# Neural-network predictions for materials that may not exist

When NaLuCl4 (space group Pbcn, No. 60) is calculated with ML-HSE06 with spin-orbit coupling where it matters, over all directions, the conduction-band effective mass is 2.17 m0. We ran ML-r²SCAN+rVV10 on Ba2Sr4N3F3 (space group P-3m1, No. 164) and found that its conduction-band effective mass is 0.56 m0. We ran ML-r2SCAN on MgPtF6 (space group R-3, No. 148) and found that its conduction-band effective mass is 5.2 m0. We ran ML-r²SCAN+U on Ag2ZnSrF6 (space group P21/c, No. 14) and found that its conduction-band effective mass is 0.50 m0. We ran ML-r²SCAN+rVV10 on Cs3AlS3 (space group P21/c, No. 14) and found that its conduction-band effective mass is 0.41 m0. We ran ML-HSE06 with spin-orbit coupling where it matters, over all directions on In2HfO5 (space group Pnma, No. 62) (carriers: electrons) and found that its conduction-band effective mass is 0.29 m0. We ran ML-r2SCAN on La3(SO6)(BO3) (space group P63, No. 173) and found that its conduction-band effective mass is 6.2 m0. We ran ML-r2SCAN on Ga7CoO12 (space group Ia-3) and found that its conduction-band effective mass is 2.52 m0. When ZrNb(PS4)3 (space group R3c) is calculated with ML-r2SCAN, the conduction-band effective mass is 2.68 m0. When RaWO4 (space group Cm) is calculated with ML-r2SCAN, the conduction-band effective mass is 2.14 m0. We ran ML-r²SCAN+rVV10 on CsInSe2 (space group C2/c, No. 15) and found that its conduction-band effective mass is 0.28 m0. We ran ML-r²SCAN+U on MnGeSbO6 (space group P312, No. 149) and found that its conduction-band effective mass is 1.48 m0. When Rb2Sr3Pb6I3F17 (space group I4/mcm, No. 140) is calculated with ML-r2SCAN, the conduction-band effective mass is 0.64 m0. We ran ML-r²SCAN+U on VCr3H6O3F9 (space group P-1, No. 2) and found that its conduction-band effective mass is 16.6 m0. When TiTaN3 (space group Ibca, No. 73) is calculated with ML-r2SCAN, the conduction-band effective mass is 0.54 m0. When Rb4Y3CeTe8 (space group I4/m, No. 87) is calculated with ML-r²SCAN+rVV10, the conduction-band effective mass is 2.15 m0. When Cu2MgRe2Cl12 (space group P2, No. 3) is calculated with ML-r²SCAN+rVV10, the conduction-band effective mass is 9.0 m0. When Ca2Ga(CN2)2N (space group Cmc21) is calculated with ML-r2SCAN, the conduction-band effective mass is 0.71 m0. When LaSbH2IBr2Cl (space group R3m) is calculated with ML-r²SCAN+rVV10, the conduction-band effective mass is 1.01 m0. We ran ML-r2SCAN on Rb3Ba2NpO6 (space group C2/m, No. 12) and found that its conduction-band effective mass is 11.2 m0. When GaNbF6 (space group P312, No. 149) is calculated with ML-r2SCAN, the conduction-band effective mass is 11.9 m0. When MgZnSeS (space group R3m, No. 160) is calculated with ML-r²SCAN, over all directions, the conduction-band effective mass is 0.198 m0. When Mg2SnF6 (space group P-31m, No. 162) is calculated with ML-r²SCAN+rVV10, the conduction-band effective mass is 0.84 m0. We ran ML-r2SCAN on LiSrPO4 (space group Pnma, No. 62) and found that its conduction-band effective mass is 0.53 m0.